Surrogate-model predictions

ML-predicted DFT-HSE06 run on C (Fd-3m, cubic), complex formed by substitutional P and the Ni interstitial finished: binding energy Eb for neutral defects (energy released on pairing) = 2.02 eV
ML-estimated DFT-HSE06 run on w-AlN, complex formed by a substitutional La impurity at the Al site and a substitutional W impurity at the Al site finished: binding energy Eb for La_Al[0] + W_Al[2+] ⇌ (La_Al-W_Al)[2+] (energy released on pairing) = 0.29 eV
ML-predicted DFT-HSE06 run on ZrSiO4 (I41/amd), As on Zr's site next to S on O's site finished: binding energy Eb for As_Zr[+] + S_O[0] ⇌ (As_Zr-S_O)[+] (energy released on pairing) = 1.1 eV
ML-DFT-HSE06 run on diamond cubic Si, complex formed by substitutional Be and substitutional Se finished: binding energy Eb for neutral defects (energy released on pairing) = 3.55 eV
ML-estimated DFT-HSE06 run on wurtzite GaN (P6₃mc, hexagonal), complex formed by a substitutional As impurity at the Ga site and a N vacancy finished: binding energy Eb for As_Ga[+] + V_N[+] ⇌ (As_Ga-V_N)[2+] (energy released on pairing) = 0.69 eV
estimated DFT-HSE06 run on beta-Ga₂O₃ (C2/m, monoclinic), complex formed by a substitutional Ca impurity at the Ga site and a substitutional Sr impurity at the Ga site finished: binding energy Eb for neutral defects (energy released on pairing) = 0.54 eV
estimated DFT-HSE06 run on monoclinic HfO2 (P21/c), Zr on Hf's site next to interstitial Mn finished: binding energy Eb for Zr_Hf[0] + Mnᵢ[3+] ⇌ (Zr_Hf-Mnᵢ)[3+] (energy released on pairing) = 0.1 eV
estimated DFT-HSE06 run on 4H-SiC, complex formed by a substitutional Al impurity at the Si site and the N interstitial finished: binding energy Eb for Al_Si[0] + Nᵢ[2+] ⇌ (Al_Si-Nᵢ)[2+] (energy released on pairing) = 1.42 eV
estimated DFT-HSE06 run on monoclinic ZrO₂ (P2₁/c, monoclinic), complex formed by a substitutional As impurity at the O site and the Cu interstitial finished: binding energy Eb for As_O[5+] + Cuᵢ[2+] ⇌ (As_O-Cuᵢ)[7+] (energy released on pairing) = -1.27 eV
ML-estimated DFT-HSE06 run on cuprite Cu₂O, complex formed by a substitutional Hf impurity at the Cu site and a Cu vacancy finished: binding energy Eb for neutral defects (energy released on pairing) = 2.35 eV
surrogate DFT-HSE06 run on indium gallium zinc oxide (InGaZnO₄) (P2/m, monoclinic), complex formed by a substitutional Mn impurity at the Zn site and a substitutional Sn impurity at the Ga site, chemically ordered alloy finished: binding energy Eb for Mn_Zn[+] + Sn_Ga[+] ⇌ (Mn_Zn-Sn_Ga)[2+] (energy released on pairing) = -0.26 eV
ML-predicted DFT-HSE06 run on cubic Y2O3 (Ia-3), Sn on Y's site next to interstitial H finished: binding energy Eb for Fermi level at the conduction band minimum (energy released on pairing) = -0.38 eV